Estimated by a model fitted to DFT

Formula  Symmetry  Case  Functional  Remark  (0/-1) level measured from the valence band maximum [eV]
o-HfO2  Pca21  complex of one W atom in place of a host Hf atom and the Cu_Hf substitutional defect at nearest-neighbour separation  surrogate HSE06  shallow levels aren't counted  2.46